Estimated by a model fitted to DFT

bulk hexagonal BN, N_B-Si_B pair by estimated HSE06 -> pair binding energy at total charge -1 1.35 eV
alpha-quartz SiO2 (space group P3221), As on Si's site next to Sc on Si's site by ML-HSE06 -> energy released by the reaction As_Si(-1) + Sc_Si(-1) → As_Si–Sc_Si(-2) -0.52 eV
4H-SiC, Cl_C-Ga_C complex by surrogate HSE06 -> complex binding energy, Cl_C(+3) + Ga_C(-1) → Cl_C–Ga_C(+2) 1.47 eV
bixbyite In2O3 (space group Ia-3), 1NN complex of substitutional As on the In site with a single K interstitial by surrogate HSE06 -> binding energy with pair and constituents neutral 0.43 eV
wurtzite GaN, complex of Si substituting for N and an extra, interstitial Co atom by ML-HSE06 -> energy lowering upon pairing, Si_N(+1) + Co_i(+2) → Si_N–Co_i(+3) 0.61 eV
2H-MoS2 (space group P63/mmc), Ag on Mo's site next to Zr on Mo's site by ML-estimated HSE06 -> binding energy at E_F = the conduction band's bottom -1.02 eV
rutile SnO2 (space group P42/mnm), Sb at a site normally held by Sn and one Ca atom in place of a host Sn atom on neighbouring sites by estimated HSE06 -> binding energy when E_F lies at the valence band's top -0.05 eV
monoclinic HfO2, K at an interstitial site next to one Cr atom in an interstitial position by surrogate HSE06 -> binding energy (positive if they attract) (Cr_i(+1) + K_i(+1) → Cr_i–K_i(+2)) -0.08 eV
InGaZnO4 (space group P2/m), substitutional Mg on the In site with substitutional Sb on the Zn site as its nearest neighbour, an ordered alloy by ML-predicted HSE06 -> defect-pair binding energy for Mg_In(-1) + Sb_Zn(+2) → Mg_In–Sb_Zn(+1) 0.66 eV
tetragonal SrTiO3, Ge on Sr's site next to Zn on Ti's site by ML-estimated HSE06 -> binding energy of the pair in charge state +2 0.43 eV
quartz-type GeO2, 1NN complex of a single Li interstitial with a single Ge vacancy by surrogate HSE06 -> binding energy of the pair in charge state -3 5.06 eV
fluorite CeO2, nearest-neighbor pair of iodine replacing an oxygen atom and carbon substituting for oxygen by ML-predicted HSE06 -> stabilization energy of the pair in C_O(+4) + I_O(+1) → C_O–I_O(+5) 0.37 eV